Machine-learning estimates, not calculations

We ran surrogate r²SCAN on Cl migration by the vacancy mechanism in GaN (P63mc) (wurtzite, on N's site, paired with a vacancy of N, charge +3) and found that its migration barrier is 3.9 eV.
When diffusion of the As(Si)-V(Si) complex in SiC (P63mc) (4H, charge state -1) is calculated with estimated r²SCAN, the migration barrier is 4.01 eV.